{"formula": "tetragonal Zr2Ir4SnGe", "sg": "I4_1/amd, #141", "case": "(100) surface plane", "xc": "ML-r2SCAN+rVV10", "vacuum work function [eV]": 4.33}